ML estimates for real and hypothetical materials (not calculations)

## Ga0.125In0.875As/Hg0.125Zn0.5625Cd0.1875Mg0.125Se heterostructure, pseudomorphic on Zn0.75Cd0.25Se(001)
ML-HSE06 + SOC results
remark: this method failed a lab check
conduction-band edge of Hg0.125Zn0.5625Cd0.1875Mg0.125Se above that of In0.875Ga0.125As: 0.4 eV

## In0.5625Ga0.4375As0.6875Sb0.3125/In0.6875Al0.3125As on GaAs0.3125Sb0.6875(001)
ML-HSE06 + SOC results
remark: this method failed a lab check
conduction-band edge of In0.6875Al0.3125As above that of In0.5625Ga0.4375As0.6875Sb0.3125: 0.2 eV